Surrogate-model predictions for real and hypothetical materials (not simulated directly):

- I4_1/amd Sn(100)/Pnma YAlO3(110): ML-r2SCAN+rVV10 with HSE06 band edges (remark: this method failed a lab check) n-type Schottky barrier height 3.12 eV